Neural-network predictions for known or invented materials (not first-principles results)

[ML-r2SCAN+rVV10] Hf-Ba-Zr-O glass (cation ratio Hf:Ba:Zr = 64:32:4) (remark: a learned potential made the glass): density = 7.59 g/cm³
[ML-r²SCAN] glassy iron-cobalt-tantalum (46 at.% Fe, 44 at.% Co and 10 at.% Ta) (remark: a learned potential made the glass): density = 9.57 g/cm³
[ML-r²SCAN] amorphous W31N48Zr10Ir11 (remark: a learned potential made the glass): density = 12.61 g/cm³
[ML-r²SCAN] glassy zirconium-copper-aluminum (50 at.% Zr, 44 at.% Cu and 6 at.% Al) (remark: a learned potential made the glass): density = 7.09 g/cm³